Rough figures, taken from calculations and perturbed at random.

For the per-defect segregation energy of a Σ5(210) Mo GB with O_Mo at the compressed site, approximate r2SCAN (Ansatz, on a learned potential's structure, grain ang: 15, mesh ang: 45, relaxed ang: 10) yields about -2.78 eV.
The table lists the approximate r²SCAN pair binding energy ((Mg_{Si}-Mg_{Si})⁻⁴ from Mg_{Si}⁻² + Mg_{Si}⁻², positive = bound) for Mg on Si's site next to Mg on Si's site in α-quartz SiO2 (P3221) (remark: Mg_Si–Mg_Si(-4) may not be converged; Mg_Si–Mg_Si can rearrange into a lower defect) as about -2.82 eV.
The short answer is that the approximate r²SCAN single-vacancy formation energy for vacancy-mediated vanadium diffusion on the silver sublattice in fcc metallic silver (Fm-3m) is 0.56 eV.
For interstitial hydrogen diffusion in monoclinic hafnium(IV) oxide (P2_1/c, +1 charge state), the approximate r²SCAN E_m in the (1 0 0) plane is about 0.49 eV.
The approximate r²SCAN value of the acceptor level (−1/0) above E_v for a carbon–nitrogen defect pair (C_{i}–N_{i}) in diamond cubic elemental silicon is 0.89 eV.
The barrier height for holes going from Mo0.5W0.5S2 to WSTe obtained with approximate r2SCAN+rVV10 with HSE06 band edges for WSTe on Mo0.5W0.5S2 (remark: this method failed a lab check: barrier for holes) is -0.9 eV.
Within the approximate r²SCAN approximation, the minimum computed energy of the pair at 5.45 Å relative to the pair at its shortest separation (total charge +2) for a germanium–tellurium defect pair (GeSi–TeSi) in elemental silicon-I takes the value about 0.12 eV.
